## Mn$_{3}$FeNi$_{6}$ [Pm]
ML-DFT-r2SCAN results
longitudinal sound velocity v$_{L}$: 5.88 km/s

## Y$_{2}$Au$_{3}$Al$_{5}$ [P4/mnc]
ML-DFT-r2SCAN results
absorption cross section per unit volume of a small sphere in water from 700 to 1350 nm: 5.88 μm²/μm³

## Mg$_{3}$Zr$_{2}$Ni$_{3}$ [Pmmm]
ML-DFT-r2SCAN results
absorptive part of the interband relative permittivity at 1.5 eV: 20.2

## Mg$_{3}$Co$_{12}$Rh$_{8}$O$_{16}$ [P3]
ML-r2SCAN+U results
vib. free energy (600 K): -70 meV atom⁻¹

## Mn$_{4}$AlMoN [P-3m1]
ML-SCAN results
magnitude of the spin polarization at the Fermi level: 0.5 %

## KLiCeSe$_{3}$ [P2$_{1}$/m]
ML-r2SCAN+rVV10 and r2SCAN results
highest polar LO phonon frequency: 365 1/cm

## ZnSiAsP [I212121]
ML-DFT-r2SCAN results
vib. free energy (50 K): 46.3 meV atom⁻¹

## RbTl(SeO$_{4}$)$_{2}$ [R-3]
ML-DFT-HSE06 results
estimated E$_{g}$^dir (with SOC): 3.94 eV